crystal; symmetry; case; method; remark; result
Cl4F2TcTl2; C2/m; -; ML-r²SCAN+rVV10, averaged at 300 K; -; avg. mh* 4.0 m0
LiSc2CuSe4; Pbam; (121) surface; ML-r²SCAN; -; E_surf 0.51 J/m²
amorphous hafnium silicate/crystalline W3HfN4 interface; -; -; ML-r²SCAN; a learned potential made the glass; work of adhesion Wad for rigid separation 0.91 J/m²
amorphous 74.2SiO2·18.3MgO·7.5B2O3; -; -; ML-r²SCAN; a learned potential made the glass; static k value 4.64